Machine-learning estimates, not calculations

Task: estimate the estimated HSE06 result for the Br_C–Mnᵢ center in cubic diamond (carbon).
Answer: binding energy (positive if they attract) (Fermi level at mid-gap) 1.71 eV

Q: What does ML-estimated HSE06 give for the In_Mo–Se_S center in 2H-molybdenum disulfide?
A: The binding energy (positive if they attract) (In_Mo(-1) + Se_S(0) → In_Mo–Se_S(-1)) is -0.03 eV.

Task: estimate the ML-estimated HSE06 result for interstitial C next to interstitial Cu in monoclinic HfO2 [P21/c].
Answer: binding energy (positive if they attract) (C_i(-2) + Cu_i(+1) → C_i–Cu_i(-1)) 1.5 eV

Task: estimate the ML-HSE06 result for the Zn_C–Fᵢ center in 4H-silicon carbide [P6₃mc].
Answer: binding energy (positive if they attract) (Fermi level at the valence band's top) 1.42 eV

Q: What does ML-predicted HSE06 give for the K_Hf–Sc_Zr center in monoclinic ordered Hf₀.₅Zr₀.₅O₂ [Pc] (chemically ordered alloy)?
A: The binding energy (positive if they attract) (between neutral defects) is 1 eV.

Q: What does ML-estimated HSE06 give for Ba on Hf's site next to Ga on Hf's site in HfSiO4 [I41/amd]?
A: The binding energy (positive if they attract) (Fermi level at the valence band's top) is 0.59 eV.

Task: estimate the ML-predicted HSE06 result for O on Mg's site next to P on Mg's site in MgO [Fm-3m].
Answer: binding energy (positive if they attract) (O_Mg(-2) + P_Mg(0) → O_Mg–P_Mg(-2)) 3.22 eV

Task: estimate the ML-HSE06 result for the Ca_Ge–P_Ge center in hexagonal germanium dioxide.
Answer: binding energy (positive if they attract) (Ca_Ge(-1) + P_Ge(+1) → Ca_Ge–P_Ge(0)) 1.58 eV